Within ML-DFT (r2SCAN), glassy ZrAlSiHfON (20.8 at.% Zr, 9.6 at.% Al, 7.6 at.% Si, 2 at.% Hf, 30 at.% O and 30 at.% N) (remark: a learned potential made the glass) is found to have a static dielectric constant of 20.
Within ML-DFT (r2SCAN), glassy zirconium zinc lanthanum oxide (Zn/(Zr+Zn+La) = 0.34, La/(Zr+Zn+La) = 0.18) (remark: a learned potential made the glass) is found to have a static dielectric constant of 22.
Within ML-DFT (r2SCAN), glassy SiZrON (32.3 at.% Si, 3.2 at.% Zr, 51.6 at.% O and 12.9 at.% N) (remark: a learned potential made the glass) is found to have a static dielectric constant of 5.5.
Within ML-DFT (r2SCAN), glassy Se-Sb-Mg (34 at.% Sb and 5 at.% Mg, balance Se) (remark: a learned potential made the glass) is found to have a static dielectric constant of 26.
Within ML-DFT (r2SCAN), glassy Te-As-Sb-Se (26 at.% As, 24 at.% Sb and 17 at.% Se, balance Te) (remark: a learned potential made the glass) is found to have a static dielectric constant of 30.
glassy Ge-Sb-Te-Se (27 at.% Sb, 24 at.% Te and 16 at.% Se, balance Ge) was studied in ML-DFT (r2SCAN) (remark: a learned potential made the glass), where its static dielectric constant equals 33.
Within ML-DFT (r2SCAN), amorphous P91Ti9 oxide (remark: a learned potential made the glass) is found to have a static dielectric constant of 6.5.
amorphous Ta24As19Te25Se32 was studied in ML-DFT (r2SCAN) (remark: a learned potential made the glass), where its static dielectric constant equals 18.
glassy Co-As-Ge (25 at.% As and 18 at.% Ge, balance Co) was studied in ML-DFT (r2SCAN) (remark: a learned potential made the glass), where its static dielectric constant equals 17.
glassy zinc silicon zirconium germanium oxide (Si/(Zn+Si+Zr+Ge) = 0.23, Zr/(Zn+Si+Zr+Ge) = 0.2, Ge/(Zn+Si+Zr+Ge) = 0.12) was studied in ML-DFT (r2SCAN) (remark: a learned potential made the glass), where its static dielectric constant equals 12.
Within ML-DFT (r2SCAN), glassy zinc gallium magnesium oxide (Ga/(Zn+Ga+Mg) = 0.35, Mg/(Zn+Ga+Mg) = 0.06) (remark: a learned potential made the glass) is found to have a static dielectric constant of 12.
Within ML-DFT (r2SCAN), glassy ZrBLaON (24.6 at.% Zr, 8.7 at.% B, 6.3 at.% La, 37.4 at.% O and 22.9 at.% N) (remark: a learned potential made the glass) is found to have a static dielectric constant of 24.
glassy Sc-N (19 at.% N, balance Sc, 2.456 g/cc) was studied in ML-DFT (r2SCAN) (remark: a learned potential made the glass), where its static dielectric constant equals 16.
glassy magnesium niobium oxide (Nb/(Mg+Nb) = 0.34) was studied in ML-DFT (r2SCAN) (remark: a learned potential made the glass), where its static dielectric constant equals 16.
Within ML-DFT (r2SCAN), glassy magnesium hafnium niobium oxide (Hf/(Mg+Hf+Nb) = 0.39, Nb/(Mg+Hf+Nb) = 0.21) (remark: a learned potential made the glass) is found to have a static dielectric constant of 18.
Within ML-DFT (r2SCAN), glassy Ti-Si-S (36 at.% Si and 24 at.% S, balance Ti) (remark: a learned potential made the glass) is found to have a static dielectric constant of 19.
amorphous Hf96Bi4 oxynitride with 47% N was studied in ML-DFT (r2SCAN) (remark: a learned potential made the glass), where its static dielectric constant equals 25.
Within ML-DFT (r2SCAN), amorphous Al70Zr24Ti6 oxide (remark: a learned potential made the glass) is found to have a static dielectric constant of 13.
Within ML-DFT (r2SCAN), glassy Ge-Se-Te (40 at.% Se and 15 at.% Te, balance Ge) (remark: a learned potential made the glass) is found to have a static dielectric constant of 21.
amorphous Zn82Ta18 oxide was studied in ML-DFT (r2SCAN) (remark: a learned potential made the glass), where its static dielectric constant equals 15.
Within ML-DFT (r2SCAN), glassy HfAlSiON (19 at.% Hf, 18.6 at.% Al, 3.7 at.% Si, 29.3 at.% O and 29.3 at.% N) (remark: a learned potential made the glass) is found to have a static dielectric constant of 16.
Within ML-DFT (r2SCAN), glassy Ge-Te-Se-Si (37 at.% Te, 13 at.% Se and 9 at.% Si, balance Ge) (remark: a learned potential made the glass) is found to have a static dielectric constant of 22.
glassy TiAlON (26.7 at.% Ti, 10.4 at.% Al, 51 at.% O and 12 at.% N) was studied in ML-DFT (r2SCAN) (remark: a learned potential made the glass), where its static dielectric constant equals 25.
amorphous Al35Zr33Ta32 oxide was studied in ML-DFT (r2SCAN) (remark: a learned potential made the glass), where its static dielectric constant equals 17.